Estimated by a model fitted to DFT

[estimated HSE06] α-Al2O3, extra, interstitial Cr atom beside Y at an Al site (remark: shallow levels aren't counted): +3/+2 thermodynamic level (from VBM) = 1.66 eV
[ML-HSE06] wurtzite AlN, S_N-Sb_Al complex (remark: shallow levels aren't counted): E(0/-1) − E_VBM = 4.8 eV
[estimated HSE06] HfO2, Bi interstitial carrying total charge -1, monoclinic: diffusion barrier = 1.76 eV
[surrogate HSE06] monoclinic ZrO2, lutetium in place of one zirconium atom next to antimony substituting for zirconium: fixed-charge binding energy for Lu_Zr(-1) + Sb_Zr(+1) → Lu_Zr–Sb_Zr(0) = 0.3 eV